TlHF₂ [I4/mcm, tetragonal] by ML-r2SCAN shifted to the HSE06 gap -> onset of direct absorption at 10 per μm 5.33 eV
Mg₄SiS₆ [P1, triclinic] by ML-r2SCAN shifted to the HSE06 gap -> onset of direct absorption at 10 per μm 5.15 eV
Na2Ga2SiGeO8 [I-4] by ML-r2SCAN shifted to the HSE06 gap -> onset of direct absorption at 10 per μm 6.51 eV
SrSnTeO₆ [P312, trigonal] by ML-r2SCAN shifted to the HSE06 gap -> onset of direct absorption at 10 per μm 5.64 eV
Hf₂O₃(PO₄)₂ [Pnma, orthorhombic] by ML-r2SCAN shifted to the HSE06 gap -> onset of direct absorption at 10 per μm 5.81 eV
Sr₄O₃S [P2/c, monoclinic] by ML-r2SCAN+rVV10 shifted to the HSE06 gap -> onset of direct absorption at 10 per μm 4.78 eV
AgCo₂FeH₈ [C2/m, monoclinic] by ML-r2SCAN+U shifted to the HSE06 gap -> onset of direct absorption at 10 per μm 2.02 eV
RaBeSiO4 [Cm] by ML-r2SCAN shifted to the HSE06 gap + SOC -> onset of direct absorption at 10 per μm 7.44 eV
Bi₂V₄O₁₃ [Cmc2₁, orthorhombic] by ML-r2SCAN+rVV10 shifted to the HSE06 gap -> onset of direct absorption at 10 per μm 4.05 eV
Mn₃TeS₂ [Ibam, orthorhombic] by ML-r2SCAN shifted to the HSE06 gap -> onset of direct absorption at 10 per μm 2.94 eV
Rb₄BO₄ [P1̄, triclinic] by ML-r2SCAN+U shifted to the HSE06 gap -> onset of direct absorption at 10 per μm 3.00 eV
CsSO₂F [Pnma, orthorhombic] by ML-r2SCAN shifted to the HSE06 gap -> onset of direct absorption at 10 per μm 6.49 eV
PbHgPaBr₆ [P3̄1c, trigonal] by ML-r2SCAN+rVV10 shifted to the HSE06 gap -> onset of direct absorption at 10 per μm 4.54 eV
SrPr₂Al₂O₇ [I4/mmm, tetragonal] by ML-r2SCAN shifted to the HSE06 gap -> onset of direct absorption at 10 per μm 6.14 eV
Sr₂ZnSeO₆ [R3̄, rhombohedral] by ML-r2SCAN+U shifted to the HSE06 gap -> onset of direct absorption at 10 per μm 4.42 eV
GeAu₂Se₅ [Fm3̄, cubic] by ML-r2SCAN+rVV10 shifted to the HSE06 gap -> onset of direct absorption at 10 per μm 1.50 eV